Crystal; Space group; Case; Method; Remark; Result
ZnO–Al₂O₃ glass (93 mol% ZnO, 7 mol% Al₂O₃); -; -; ML-r2SCAN; a learned potential made the glass; static relative permittivity ε_r 11
amorphous Al37Hf36Si27 oxynitride with 27% N; -; -; ML-r2SCAN+rVV10; a learned potential made the glass; formation energy relative to the pure elements -2.8 eV per atom
HfO₂–WO₃–Al₂O₃–ZrO₂ glass (58.9 mol% HfO₂, 32.6 mol% WO₃, 5.3 mol% Al₂O₃, 3.2 mol% ZrO₂); -; -; ML-r2SCAN; a learned potential made the glass; static relative permittivity ε_r 14
amorphous SiO₂/HfO₂ gate stack with 75% Rb–25% Lu oxide dipole layer; -; -; ML-r2SCAN; "a learned potential made the glass; this method failed a lab check; the HfO2 is largely crystalline"; V_th shift -1.69 V
monoclinic Ag₅Cu₂La₅; C2/m, #12; -; ML-r2SCAN; -; predicted VBM–CBM gap 0.0 eV
monoclinic Hg₅RbBr₁₁; C2/m, #12; -; ML-HSE06; -; high-frequency dielectric constant 4.0
Mg3VS4; P63/mmc; V vacancy; ML-HSE06; further charges may be stable; (-/0) thermodynamic transition level above the valence band edge 0.8 eV
orthorhombic barium stannate; Pnma, #62; vacant barium site, in the growth that favours it most; ML-r2SCAN with HSE06 band edges; further charges may be stable; defect formation energy at mid-gap 3.0 eV